Q: What does ML-r2SCAN+rVV10 give for the Ti-terminated Ti$_2$SnC(0001)–Au(111) interface (remark: this method failed a lab check)?
A: The ideal work of separation is 4.35 J/m2.